| Compound | Symmetry | Theory | Remark | Highest Γ-point phonon frequency [1/cm] |
|---|---|---|---|---|
| SrNb2O6 | P-43m | ML-r2SCAN | without LO-TO splitting | 849 |
| BSc3O6 | P21/c | ML-r2SCAN | without LO-TO splitting | 971 |
| CsLiAg₄PdF₁₀ | Cm, No. 8 | ML-r2SCAN | without LO-TO splitting | 531 |
| Ta₃FeRe₂B₇ | Pc, No. 7 | ML-r2SCAN | without LO-TO splitting | 763 |